Machine-learning estimates, not calculations

[ML-estimated r2SCAN+rVV10] orthorhombic Pd3S(001) on a tetragonal Ir3Si(110) substrate: work per unit area to separate the interface into two free surfaces = 3.24 J/m^2
[ML-estimated r2SCAN+rVV10] orthorhombic BaPd(010) on an orthorhombic BaCO3(100) substrate (remark: this method failed a lab check: work of separation): work per unit area to separate the interface into two free surfaces = 0.55 J/m^2
[ML-estimated r2SCAN+rVV10] monoclinic Pd7Se2(001) on an orthorhombic Ru4Si3(001) substrate: work per unit area to separate the interface into two free surfaces = 3.02 J/m^2
[ML-estimated r2SCAN+rVV10] TiSi2(001) (Fddd) on a cubic ScSb(100) substrate: work per unit area to separate the interface into two free surfaces = 1.72 J/m^2
[ML-estimated r2SCAN+rVV10] Ru(0001) on C40-structured TaSi2(0001) (remark: this method has passed no lab check, and failed one on pairs that react): reversible work per unit area to separate the interface into two free surfaces = 4.97 J/m^2
[ML-estimated r2SCAN+rVV10] fcc Ni(111) on a cubic BaF2(111) substrate (remark: this method failed a lab check: work of separation): work per unit area to separate the interface into two free surfaces = 0.63 J/m^2
[ML-estimated r2SCAN+rVV10] orthorhombic CoB(001) on an orthorhombic HfTe5(010) substrate: work per unit area to separate the interface into two free surfaces = 1.12 J/m^2
[ML-estimated r2SCAN+rVV10] hexagonal HfB2(10-11) on a C15 ScNi2(111) substrate: work per unit area to separate the interface into two free surfaces = 4.16 J/m^2
[ML-estimated r2SCAN+rVV10] orthorhombic MoP2(010) on a cubic CsPbF3(100) substrate (remark: this method failed a lab check: work of separation): work per unit area to separate the interface into two free surfaces = 0.44 J/m^2
[ML-estimated r2SCAN+rVV10] fcc Ni(100) on a hexagonal PbI2(0001) substrate (remark: this method failed a lab check: work of separation): work per unit area to separate the interface into two free surfaces = 0.99 J/m^2
[ML-estimated r2SCAN+rVV10] cubic LaMg2(100) on a B2 TiRe(100) substrate: work per unit area to separate the interface into two free surfaces = 3.58 J/m^2
[ML-estimated r2SCAN+rVV10] Pm-3m YMg(100) on F-43m CdSe(110) (remark: this method failed a lab check: work of separation): work per unit area to separate the interface into two free surfaces = 2.49 J/m^2